Machine-learning estimates, not calculations

We ran ML-HSE on carbon replacing oxygen complexed with an interstitial fluorine atom (C_{O}–F_{i}) in hafnium oxide (HfO2) [Pca21] and found that its pair binding energy (C_{O}^{2-} + F_{i}^{1-} ⇌ (C_{O}-F_{i})^{3-}, energy released on pairing) is 0.01 eV.